Calculated results with some random noise added

compound, space group, system, theory, remark, result
polar orthorhombic HfO2, Pca21, Ta-on-Hf substitution in the first coordination shell of the Al_Hf substitutional defect, approximate HSE06, -, neutral binding energy 3.6 eV
hcp Ru, -, Ga on the Ru site paired with a Ru vacancy, approximate r2SCAN, -, rate-limiting migration barrier (in all three dimensions) 1.71 eV
wurtzite ZnO, -, Cl on O's site next to a vacancy of Zn, approximate HSE06, -, binding energy (positive if they attract) (Cl_O(+1) + v_Zn(-1) → Cl_O–v_Zn(0)) 2.19 eV
SnO, P4/nmm, "vanadium migration by the interstitial mechanism, tetragonal, charge +2, unpaired electrons: 3", approximate r2SCAN, -, migration barrier in the (0 0 1) plane 0.8 eV
germanium, -, Si on Ge's site next to interstitial H, approximate HSE06, -, E_B (neutral) 0.32 eV
4H-SiC, -, Si vacancy paired with a F atom at an interstitial site, approximate HSE06, v_Si–F_i(+1) can rearrange into a lower defect; v_Si–F_i can rearrange into a lower defect, +1/0 level relative to the VBM 0.2 eV
wurtzite AlN, -, Be on the Al site paired with a Zn atom occupying an Al site, approximate HSE06, -, binding energy (positive if they attract) (Be_Al(0) + Zn_Al(0) → Be_Al–Zn_Al(0)) 0.36 eV
monoclinic ZrO2, -, Ca in interstitial configuration with charge +2, approximate HSE06, -, migration enthalpy (within the (-1 0 2) plane) 2.6 eV